Estimated by a model fitted to DFT

LaCuOSe(101) [P4/nmm]/MoO₃(100) [Pnma] by estimated r2SCAN+rVV10 → work per unit area to separate the interface into two free surfaces 0.7 J m⁻²
RuAl(110) on ZrSi2(001) (C49 structure) by estimated r2SCAN+rVV10 (remark: this method has passed no lab check, and failed one on pairs that react) → reversible work per unit area to separate the interface into two free surfaces 3.7 J m⁻²
ZrO₂(001) [P4₂/nmc]/NdS₂(010) [P2₁/c] by estimated r2SCAN+rVV10 → work per unit area to separate the interface into two free surfaces 0.9 J m⁻²
Mo₃Te₄(10-11) [R-3]/LuPd(100) [Pm-3m] by estimated r2SCAN+rVV10 → work per unit area to separate the interface into two free surfaces 2.4 J m⁻²
NbB(001) [Cmcm]/MgPd(110) [Pm-3m] by estimated r2SCAN+rVV10 → work per unit area to separate the interface into two free surfaces 3.1 J m⁻²
La(001) on MgAl2O4(001) (spinel structure) by estimated r2SCAN+rVV10 (remark: this method failed a lab check: a work of adhesion's change between two substrates) → reversible work per unit area to separate the interface into two free surfaces 0.7 J m⁻²
Cmcm HfSi2(001) on P63/mmc Ti(10-10) by estimated r2SCAN+rVV10 → work per unit area to separate the interface into two free surfaces 4.1 J m⁻²
Mg(0001)/Ti-terminated Mn5Si3-type Ti₅Si₃(0001) interface by estimated r2SCAN+rVV10 (remark: this method has passed no lab check, and failed one on pairs that react) → reversible work per unit area to separate the interface into two free surfaces 1.8 J m⁻²